A fitted model's guesses for materials that may not exist:

When monolayer HfS2 on TiSe2 is calculated with ML-r2SCAN+rVV10 with HSE06 band edges (remark: this method failed a lab check), the barrier height ΦBn is 0.6 eV.
When the 1L MoSSe (S side down)/Nb2CS2 interface is calculated with ML-r2SCAN+rVV10 with HSE06 band edges (remark: this method failed a lab check), the barrier height ΦBn is 1.2 eV.
When the 1L SnO/In(101) interface is calculated with ML-r2SCAN+rVV10 with HSE06 band edges (remark: this method failed a lab check), the barrier height ΦBn is 1.6 eV.
When the 1L h-BN/TiN(110) interface is calculated with ML-r2SCAN+rVV10 with HSE06 band edges (remark: this method failed a lab check), the barrier height ΦBn is 1.4 eV.